These calculated values have been blurred a little, so none is exact

## 4H-SiC, substitutional arsenic impurity at the silicon site next to hydrogen in an interstitial position
approximate HSE06 hybrid DFT results
binding energy for (As_Si-H_i)⁰ from As_Si¹⁺ + H_i¹⁻ (> 0 is attractive): 0.52 eV

## cubic BN, substitutional oxygen impurity at the nitrogen site next to a vacancy on the boron sublattice
approximate HSE06 hybrid DFT results
binding energy for neutral pair from neutral constituents (> 0 is attractive): 6.14 eV

## cubic MgO (Fm-3m, cubic), magnesium divacancy
approximate HSE06 hybrid DFT results
binding energy for (V_Mg-V_Mg)²⁻ from V_Mg¹⁻ + V_Mg¹⁻ (> 0 is attractive): 0.67 eV

## 2H-AlN, substitutional sulfur impurity at the nitrogen site next to a substitutional silicon impurity at the aluminum site
approximate HSE06 hybrid DFT results
binding energy for (S_N-Si_Al)²⁺ from S_N¹⁺ + Si_Al¹⁺ (> 0 is attractive): -0.79 eV

## monoclinic HfO2 (P21/c, monoclinic), substitutional aluminum impurity at the hafnium site next to a substitutional tantalum impurity at the hafnium site
approximate HSE06 hybrid DFT results
binding energy for (Al_Hf-Ta_Hf)¹⁻ from Al_Hf¹⁻ + Ta_Hf⁰ (> 0 is attractive): -0.02 eV

## diamond cubic Si (Fd-3m, cubic), bismuth on a lattice site next to bismuth on a lattice site
approximate HSE06 hybrid DFT results
binding energy for (Bi_Si-Bi_Si)²⁺ from Bi_Si¹⁺ + Bi_Si¹⁺ (> 0 is attractive): -0.36 eV

## beta-Ga2O3 (C2/m, monoclinic), substitutional germanium impurity at the gallium site next to a substitutional zirconium impurity at the gallium site
approximate HSE06 hybrid DFT results
binding energy for (Ge_Ga-Zr_Ga)²⁺ from Ge_Ga¹⁺ + Zr_Ga¹⁺ (> 0 is attractive): -0.32 eV

## α-Al2O3 (R-3c), C on Al's site next to C on O's site
approximate HSE06 hybrid DFT results
remark: the host may rearrange around C_Al–C_O(+7); C_Al–C_O(+7) may not be converged; C_O(+6) may not be converged; a level of C_Al–C_O may be missing
binding energy for (C_Al-C_O)⁷⁺ from C_Al¹⁺ + C_O⁶⁺ (> 0 is attractive): 0.63 eV